Surrogate-model predictions

Formula; Method; Remark; Result
ZrB12(100) covered by RhSi(100); ML-r²SCAN+rVV10; -; interface separation energy 2.6 J m⁻²
AgLaOS(001) covered by Hf2Si(101); ML-r²SCAN+rVV10; this method failed a lab check: work of separation; interface separation energy 2.6 J m⁻²
Pm-3m PdCu3(100) on Pnnm OsP2(101); ML-r²SCAN+rVV10; this method failed a lab check: work of separation; interface separation energy 3 J m⁻²
BaPd(010) covered by ZrB12(110); ML-r²SCAN+rVV10; -; interface separation energy 2.2 J m⁻²
MoP(10-10) covered by Ti3SiC2(0001); ML-r²SCAN+rVV10; -; interface separation energy 4.6 J m⁻²
GaAs(100) covered by Ir2Si(001); ML-r²SCAN+rVV10; this method failed a lab check: work of separation; interface separation energy 2.4 J m⁻²
Zn(0001) on B-ended HfB2(0001) (aluminium diboride structure); ML-r²SCAN+rVV10; this method has passed no lab check, and failed one on pairs that react; work of interfacial separation per unit area 2.3 J m⁻²
TmNiSb(100) covered by Cu2ZnSiTe4(001); ML-r²SCAN+rVV10; -; interface separation energy 1.6 J m⁻²
ZnP2(001) covered by LaZn(100); ML-r²SCAN+rVV10; this method failed a lab check: work of separation; interface separation energy 1.9 J m⁻²
Pmmn CuTe(001) on P42/mnm TaO2(100); ML-r²SCAN+rVV10; -; interface separation energy 0.3 J m⁻²
Pm-3m TbZn(110) on Fm-3m MgS(100); ML-r²SCAN+rVV10; this method failed a lab check: work of separation; interface separation energy 1 J m⁻²
V2GaC(0001) covered by Os(0001); ML-r²SCAN+rVV10; -; interface separation energy 6.4 J m⁻²
Fm-3m NbC(100) on P-4m2 AlInP2(112) [zincblende (110)]; ML-r²SCAN+rVV10; this method failed a lab check: work of separation; interface separation energy 0.9 J m⁻²
VIr3(111) covered by AlB2(0001); ML-r²SCAN+rVV10; -; interface separation energy 4.9 J m⁻²
NiSb(10-10) covered by CoPt(001); ML-r²SCAN+rVV10; -; interface separation energy 2.6 J m⁻²
Yb(111) covered by hexagonal NbN(10-10); ML-r²SCAN+rVV10; -; interface separation energy 2.5 J m⁻²
In2Ge2O7(110) covered by TiTe2(0001); ML-r²SCAN+rVV10; this method failed a lab check: work of separation; interface separation energy 0.3 J m⁻²
HfSi2(010) covered by AuSn(0001); ML-r²SCAN+rVV10; -; interface separation energy 3 J m⁻²
hexagonal ZnS(10-10) covered by BaF2(111); ML-r²SCAN+rVV10; -; interface separation energy 0.4 J m⁻²
MoSi2(001) covered by TiH2(101); ML-r²SCAN+rVV10; -; interface separation energy 2.4 J m⁻²
Fm-3m Cu(111) on F-43m YPtSb(100); ML-r²SCAN+rVV10; this method failed a lab check: work of separation; interface separation energy 2.1 J m⁻²
Ti9Se2(010) covered by LaPt2(100); ML-r²SCAN+rVV10; -; interface separation energy 2.5 J m⁻²
Nb(100) covered by Nb4N5(001); ML-r²SCAN+rVV10; -; interface separation energy 4 J m⁻²
SrTl(111) covered by Ta2C(0001); ML-r²SCAN+rVV10; -; interface separation energy 2.4 J m⁻²